Rough figures, taken from calculations and perturbed at random

[approximate HSE] c-In₂O₃, Ga(In)–Oᵢ: transition level above valence band (+2/+1) = 0.91 eV
[approximate HSE] monoclinic ZrHfO₄ (#7), F(O)–Y(Zr), ordered alloy structure: binding energy (positive if they attract) (F_O(+1) + Y_Zr(0) → F_O–Y_Zr(+1)) = 0.27 eV